amorphous Si76Al17La7 oxynitride with 14% N by ML-r2SCAN (remark: a learned potential made the glass) -> predicted gap with tail states 3.68 eV
amorphous (Al₂O₃)₀.₂₉(SiO₂)₀.₅₄₂(MgO)₀.₁₆₈ by ML-HSE06 (remark: a learned potential made the glass) -> predicted gap with tail states 5.48 eV
amorphous La₀.₄₅Si₀.₄₅Al₀.₁O₁.₅₂₆N₀.₁₃₃ by ML-r2SCAN (remark: a learned potential made the glass) -> predicted gap with tail states 3.89 eV
amorphous Si₁₈As₅Te₄₆Se₃₁ (at.%) by ML-r²SCAN+D3 (remark: a learned potential made the glass) -> predicted gap without tail states 1.34 eV
amorphous Te₀.₇₇Sr₀.₁₃Mg₀.₁O₀.₉₀₄N₀.₅₇₈ by ML-r2SCAN (remark: a learned potential made the glass) -> predicted gap with tail states 1.87 eV
amorphous (SiO₂)₀.₈₁₇(Al₂O₃)₀.₁₅₄(Y₂O₃)₀.₀₃ by ML-r2SCAN (remark: a learned potential made the glass) -> predicted gap with tail states 4.77 eV
amorphous Si₀.₈₄La₀.₁₆O₁.₄₉₃N₀.₂₈₄ by ML-HSE06 (remark: a learned potential made the glass) -> predicted gap with tail states 4.78 eV
amorphous Ga₉As₅₇Te₃₄ (at.%) by ML-HSE06 (remark: a learned potential made the glass) -> predicted gap without tail states 1.44 eV